# Learned estimates of DFT results for possibly hypothetical materials

| Crystal | Space group | Case | Theory | Ionization energy [eV] |
|---|---|---|---|---|
| Cd3ZnSe4 | Pmn21 | (2 1 0) slab, from the bulk band edges | ML-HSE06 | 6.27 |